This document contains no calculations or measurements, only machine-learned estimates of what each named method would give. Some random noise has been added.

The estimated r2SCAN data give the dopant segregation energy (best interface site relative to the semiconductor interior, negative if the interface is preferred) for an extra Mo atom between lattice sites at the junction of HfSn (relaxed from COD 2310242) and Si(001) (remark: an idealized interface) as about -2.4 eV.
The estimated HSE06 number for the neutral-state binding energy of interstitial N directly beside the P-on-O substitution in hafnon, HfSiO4 is 3.9 eV.
With exchange and correlation described by estimated HSE06, the binding energy for As on the B sublattice and Ni on the B sublattice side by side in bulk hexagonal BN (remark: all defects neutral) is 1.54 eV.
Our estimated r2SCAN+rVV10 estimate of the work of separation for Sn(100) on MoO2(-101) (tugarinovite structure) with S at a coverage of 0.42 ML where the two meet (remark: this method has passed no lab check, and failed one on pairs that react) is 0.76 J/m².
For a layer of Ag(001) on a substrate of Sr-ended orthorhombic perovskite-type SrHfO3(010) with 1.2e15 atoms/cm² of C sandwiched between them (remark: not checked against measurements), the interfacial work of separation at the estimated r2SCAN level of theory is about 0.73 J/m².
Question: For the nearest-neighbour configuration of Sc substituting for Si and Y at a site normally held by Si in SiGe (F-43m), what is the binding energy (cost of moving the two defects far apart, all species neutral) in estimated HSE06? Answer: about 1.6 eV.
Property: separation energy per unit area (after relaxation, impurity kept on the side that minimizes the energy); system: the Mo(110)/W2C(111) (ζ-Fe2N structure) junction incorporating an amount of O equivalent to 0.43 ML (remark: not checked against measurements); estimated r2SCAN value: 2.35 J/m2.
